Surrogate-model predictions

| Crystal | Space group | System | Functional | Energy barrier for diffusion (excluding formation) [eV] |
|---|---|---|---|---|
| ZrO2 | - | +2 state of Te_O bound to a nearest-neighbour O vacancy, monoclinic | surrogate r2SCAN | 2.61 |
| TaN | P-6m2 | Ru_N + V_N complex, WC-type | ML-predicted r2SCAN | 4.98 |